Estimated by a model fitted to DFT

Within ML-estimated r2SCAN+rVV10, cubic HfRu (111) on a trigonal HfTe2 (0001) substrate is found to have an ideal work of separation of 1.7 J m-2.
Ta-terminated Ta2B (001) covered by Ti (0001) was studied in ML-estimated r2SCAN+rVV10 (remark: this method has passed no lab check, and failed one on pairs that react), where its ideal work of separation equals 4.7 J m-2.
P63/mmc Zr(0001) on P-3m1 CaMg2N2(10-11) was studied in ML-estimated r2SCAN+rVV10 (remark: this method failed a lab check: work of separation), where its ideal work of separation equals 1.5 J m-2.
Within ML-estimated r2SCAN+rVV10, hexagonal NiSb (10-11) on a cubic FeRh (111) substrate is found to have an ideal work of separation of 3.6 J m-2.